These calculated values have been blurred a little, so none is exact.

Estimated E_m (3D) for Hf migration by the vacancy mechanism in BN (F-43m, zinc-blende, on B's site, paired with a vacancy of B, charge -2) (approximate r2SCAN): 4.88 eV.
When selenium-vacancy-assisted migration of selenium-site sulfur in bulk 2H-WSe2 (net charge 0) is treated with approximate HSE06, the migration energy for two-dimensional diffusion in the (0 0 1) plane is about 2.83 eV.
If approximate r2SCAN is used for Ta migration by the interstitial mechanism in HfZrO4 (Pc, ordered ferroelectric, charge +2, unpaired electrons: 1), the resulting barrier to migration in the [0 0 1] direction is about 2.55 eV.
The approximate HSE06 E_m (3D) for migration of the ruthenium interstitial in zinc-blende AlAs (net charge 0, unpaired electrons: 2) is 1.6 eV.
Approximate HSE06 puts the E_m (3D) for migration of the nickel interstitial in cuprite Cu2O (net charge 0) (remark: At the highest saddle the closed shell isn't the lowest electronic state) at about 0.34 eV.
Result for zinc-vacancy-assisted migration of zinc-site indium in zinc-blende ZnSe (singly negative), approximate HSE06 level, E_m (3D): about 1.3 eV.
Approximate HSE06 predicts the migration energy for two-dimensional diffusion in the (0 0 1) plane for migration of the palladium interstitial in 4H-SiC (net charge 0) to be 0.89 eV.
Note that the approximate r2SCAN E_m (3D) for migration of the bromine interstitial in zinc-blende ZnTe (singly negative) is about 1.4 eV.
[approximate r2SCAN] The E_m (3D) for migration of the iron interstitial in diamond-cubic Si (singly positive, unpaired electrons: 3) (remark: The lowest form's or the saddle's largest moves, in the smaller cell and then in HSE06, add up to over 0.8 Å, so HSE06's value is less sure) is 0.65 eV.
What does approximate r2SCAN give for the barrier to migration in the [0 0 1] direction of migration of the iron interstitial in rutile TiO2 (triply positive, unpaired electrons: 3) (remark: The test that the top is a first-order saddle didn't settle; If the spin changes on the way, to 5 unpaired electrons, the barrier in r2SCAN could be as low as 0.20 eV; In HSE06 the form with 5 unpaired electrons is 0.30 eV lower, and its own barrier is 0.24 eV)? about 0.5 eV.
[approximate r2SCAN] The E_m (3D) for migration of the tantalum interstitial in zinc-blende GaP (net charge 0, unpaired electrons: 1) (remark: The search reached its limit of time before it had tried every likely hop, so a lower path is likelier than usual; If the spin changes on the way, to 3 unpaired electrons, the barrier in r2SCAN could be as low as 1.66 eV; If the spin changes on the way, to 3 unpaired electrons, the barrier in HSE06 could be as low as 1.70 eV) is 1.80 eV.
With exchange and correlation described by approximate r2SCAN, the migration energy for two-dimensional diffusion in the (0 0 1) plane for tantalum-vacancy-assisted migration of tantalum-site titanium in WC-type TaN is 3.22 eV.
The entry for Cl migration by the interstitial mechanism in MgO (Fm-3m, rock-salt, charge -1) records the approximate HSE06 E_m (3D) as 0.82 eV.
The approximate r2SCAN data give the barrier to migration in the [1 0 0] direction for titanium-vacancy-assisted migration of titanium-site silicon in anatase TiO2 (net charge -4) as about 2.20 eV.
Modelling Co migration by the vacancy mechanism in NiSi (Pnma, orthorhombic, on Ni's site, paired with a vacancy of Ni) with approximate r2SCAN, one finds that the barrier to migration in the [0 1 0] direction is about 3.09 eV.
